At the ML-r2SCAN level, As₃Bi₆Fr₂KTe₆ in P6₃/mmc, #194 shows an average LTC at 300 K excluding isotope scattering, from r2SCAN Boltzmann transport calculations of 0.62 W/(m·K).

At the ML-r2SCAN level, the (010) surface of Ca2SnO4 in Cmce (from the bulk band edges) shows an IP of 5.10 eV.

At the ML-r2SCAN level, Fe₄O₉Ti₂ in Cc, #9 (remark: without LO-TO splitting) shows a top zone-centre optical mode of 713 cm⁻¹.

At the ML-r2SCAN+rVV10 with HSE06 band edges level, Fm3̄m ZrO₂(110) deposited on R3̄m Ca₂PI(0001) shows a valence band discontinuity ΔE_v (positive if higher in the film) of -0.72 eV.

At the ML-r2SCAN level, Mo₅NbW₂ in I4/mmm, #139 shows a heat of formation of -0.04 eV per atom.

According to ML-r2SCAN, AlBNP in R3m, #160 has a bulk modulus B of 178 GPa.

At the ML-r2SCAN+U level, Lu₁₄MoO₂₄ in P1̄, #2 shows a heat of formation of -3.72 eV per atom.

According to ML-r2SCAN, CsGa₃Mo₆Na₂O₂₄(021) in Cc, #9 has a surface formation energy of 0.43 J m-2.

According to ML-r2SCAN+rVV10 with HSE06 band edges, ML SnO/TiSe₂ (remark: this method failed a lab check) has an n-type SBH of 3.02 eV.

At the ML-RPBE level, KN₄Nb₃(0001) in P3̄m1, #164 shows an O adsorption energy (RPBE) of -0.14 eV.

According to ML-r2SCAN+rVV10, S₆Sc₃Y in R3, #146 has an estimated band gap of 2.12 eV.

At the ML-r2SCAN level, La₂N₄OSi₂(101) in P2₁, #4 (from the bulk band edges) shows an IP of 3.96 eV.